Within ML-r²SCAN, tetragonal RhSn4Ni2Ca2Se10 in I-4m2, No. 119 is found to have a Fermi-surface rms average of vF of 2.90 ×10⁵ m/s.

monoclinic Pt5Co5In6 in Cm, No. 8 was studied in ML-r²SCAN, where its Fermi-surface rms average of vF equals 4.61 ×10⁵ m/s.